Surrogate-model predictions

According to ML-r2SCAN+rVV10, ScGe2(010) (Cmcm) grown on LaGa2(10-12) (P6/mmm) has a work of separation of 2.22 J/m².
According to ML-r2SCAN+rVV10, Cu3Au(100) (Pm-3m) grown on InP(100) (F-43m) (remark: this method failed a lab check: work of separation) has a work of separation of 2.62 J/m².
At the ML-r2SCAN+rVV10 level, Ag(111)/NbO(110) (remark: this method has passed no lab check, and failed one on pairs that react) shows a work of separation of 2.11 J/m².
At the ML-r2SCAN+rVV10 level, Au(111) (Fm-3m) grown on SnTe(111) (Fm-3m) (remark: this method failed a lab check: work of separation) shows a work of separation of 0.91 J/m².
At the ML-r2SCAN+rVV10 level, Ta(110) (Im-3m) grown on WC(10-11) (P-6m2) shows a work of separation of 5.53 J/m².
According to ML-r2SCAN+rVV10, MgAu(100) (Pm-3m) grown on Pt2Si(112) (I4/mmm) has a work of separation of 3 J/m².
At the ML-r2SCAN+rVV10 level, IrGe(001) (Pnma) grown on ZrO2(100) (P42/nmc) (remark: this method failed a lab check: work of separation) shows a work of separation of 1.21 J/m².
At the ML-r2SCAN+rVV10 level, LaMg2(100) (Fd-3m) grown on TiAl3(001) (I4/mmm) shows a work of separation of 2.31 J/m².
According to ML-r2SCAN+rVV10, Y4C5(110) (Pbam) grown on Y2Ti2O7(100) (Fd-3m) (remark: this method failed a lab check: work of separation) has a work of separation of 1.86 J/m².
According to ML-r2SCAN+rVV10, Pnma ZrPtGe(101) on P6/mmm ThNi2(0001) has a work of separation of 3.8 J/m².
According to ML-r2SCAN+rVV10, V(110)/NaF(110) (remark: this method failed a lab check: a work of adhesion's change between two substrates) has a work of separation of 0.81 J/m².
At the ML-r2SCAN+rVV10 level, Fd-3m NdPt2(110) on I41/amd YSi2(001) shows a work of separation of 3.36 J/m².
At the ML-r2SCAN+rVV10 level, TaO2(100) (P42/mnm) grown on TaRu(110) (P4/mmm) shows a work of separation of 2.3 J/m².
According to ML-r2SCAN+rVV10, Pt2Si(112) (I4/mmm) grown on CaSnO3(01-12) (R-3) (remark: this method failed a lab check: work of separation) has a work of separation of 1.7 J/m².
According to ML-r2SCAN+rVV10, PtIn2(110) (Fm-3m) grown on BeO2H2(001) (P212121) (remark: this method failed a lab check: work of separation) has a work of separation of 0.43 J/m².
According to ML-r2SCAN+rVV10, LaCuOSe(102) (P4/nmm) grown on Cu3TaTe4(110) (P-43m) has a work of separation of 0.58 J/m².
According to ML-r2SCAN+rVV10, PtSb(10-10) (P63/mmc) grown on V3B2(201) (P4/mbm) has a work of separation of 2.93 J/m².
At the ML-r2SCAN+rVV10 level, RuB2(110) (Pmmn) grown on Mo(111) (Im-3m) shows a work of separation of 4.16 J/m².
At the ML-r2SCAN+rVV10 level, AuSn4(001) (Ccce) grown on Zr3AlN(001) (Cmcm) shows a work of separation of 2.11 J/m².
According to ML-r2SCAN+rVV10, P42/mnm V8N(100) on Fm-3m HoTe(100) has a work of separation of 2.48 J/m².
At the ML-r2SCAN+rVV10 level, Fd-3m ZrW2(100) on I41/a SrZnF4(001) (remark: this method failed a lab check: work of separation) shows a work of separation of 1.9 J/m².
According to ML-r2SCAN+rVV10, NdCd(111) (Pm-3m) grown on Mg3Sb2(0001) (P-3m1) (remark: this method failed a lab check: work of separation) has a work of separation of 1.49 J/m².
At the ML-r2SCAN+rVV10 level, SrNb4O6(001) (P4/mmm) grown on Pt3Si(11-1) (C2/m) shows a work of separation of 1.99 J/m².
According to ML-r2SCAN+rVV10, Cu3Au(111)/Mo2N(001) (remark: this method has passed no lab check, and failed one on pairs that react) has a work of separation of 2.94 J/m².